C₁₉H₁₆ClNO in P-1, triclinic
functional: ML-r²SCAN+rVV10
shear modulus: 5.0 GPa

La (lanthanum) in P6₃/mmc, hexagonal, single nickel impurity atom
functional: ML-r2SCAN meta-GGA
enthalpy of solution from the pure element: 0.34 eV

BaTe₂O₆ in Cmcm, orthorhombic, substitutional Sn on the Te site
functional: an ML model of the study of a defect (r²SCAN, against HSE06's band edges, with one trapped carrier's self-interaction removed)
remark: further charges may be stable
E_form (mid-gap Fermi level, growth conditions favoring the defect): 1.44 eV

CuZn (110)/ZnWO₄ (010)
functional: ML-r²SCAN+rVV10 with HSE06 band edges
ΦBn: 0.66 eV

HgCeRbO₃ in P-1, triclinic, substitutional Cl on the O site
functional: ML-HSE06 hybrid DFT
remark: further charges may be stable
trap level Et − Ev (+/0): 1.44 eV

Zr₂TeO₇ in Fm-3m, cubic
functional: ML-r2SCAN meta-GGA
estimated electronic band gap: 2.82 eV

Nb₂Sr₄O₉ in P2₁/c, monoclinic, neutral Sr vacancy defect, under strontium-rich conditions
functional: ML-r2SCAN meta-GGA
formation energy: 8.67 eV

Pb₃Ti electrode on SiO₂
functional: ML-r2SCAN meta-GGA
remark: a learned potential made the glass; this method failed a lab check
effective workfunction Φ_eff: 3.99 eV

BaZrO₃/Sr₀.₅Pb₀.₅Zr₀.₂₅Hf₀.₇₅O₃ grown on BaZr₀.₅Sn₀.₅O₃(001)
functional: an ML model of a dielectric-dependent hybrid+SOC
remark: this method failed a lab check
ΔEc (Sr₀.₅Pb₀.₅Zr₀.₂₅Hf₀.₇₅O₃ relative to BaZrO₃): 0.14 eV

Li3Ca5Al3BiH19 in C2, (101) surface
functional: ML-r2SCAN meta-GGA
surface energy σ: 0.53 J/m^2

AuPdY₂ in P2₁/m, monoclinic
functional: ML-r2SCAN meta-GGA
estimated electronic band gap: 0.00 eV

Ti₂K₂Rb₄O₇ (111) in P2₁/c, monoclinic
functional: ML-r2SCAN meta-GGA
surface energy σ: 0.41 J/m^2

InTaO₄ (010) (P2/c)/Mo (111) (Im-3m) interface
functional: ML-r²SCAN+rVV10
remark: this method failed a lab check
work of separation: 2.41 J/m^2

ML SnO contacted by Cu (111)
functional: ML-r²SCAN+rVV10 with HSE06 band edges
remark: this method failed a lab check
ΦBn: 1.47 eV

Zr₂Rh/N-terminated diamond (100) Schottky junction
functional: ML-r²SCAN with HSE06 band edges
remark: this method failed a lab check
ΦBn: 3.59 eV

amorphous SiO₂/HfO₂ stack with an oxide layer whose cations are 75% rubidium and 25% lithium
functional: ML-r2SCAN meta-GGA
remark: a learned potential made the glass; this method failed a lab check; the HfO2 is largely crystalline
threshold voltage shift: -1.983 V

AlBe₂LiTe₄ in I-42m, tetragonal
functional: ML-r2SCAN meta-GGA
formation energy from the elements: -0.63 eV per atom

ZnMgLi₂P₂ in P-4m2, tetragonal
functional: ML-TASK
estimated electronic band gap: 2.41 eV

amorphous Ge31Si20Ga49
functional: an ML model of a learned potential
density ρ: 4.59 g/cm3

Nb2Cr2Co3 in Cm
functional: ML-r2SCAN meta-GGA
shear modulus: 76 GPa

Ti₂Ge₃Si in C222₁, orthorhombic, single Ge ↔ Si site swap, charge: 0
functional: ML-r2SCAN meta-GGA
antisite pair formation energy (nearby sites): -0.04 eV

C₁₅H₁₂O₄ (100) in P2₁, monoclinic
functional: ML-RPBE
E_ads(N) from RPBE: 2.03 eV

YNbO₄ (yttrium niobate) in P2/c, monoclinic, 300 K
functional: ML-r2SCAN meta-GGA
κL (isotopically pure): 6.5 W/mK

La₀.₉Y₀.₁O₀.₉₁N₀.₃₉ deposited on GaN
functional: ML-r²SCAN with hybrid band edges
remark: a learned potential made the glass; this method failed a lab check
conduction band offset (CBO, La₀.₉Y₀.₁O₀.₉₁N₀.₃₉ relative to GaN): 0.52 eV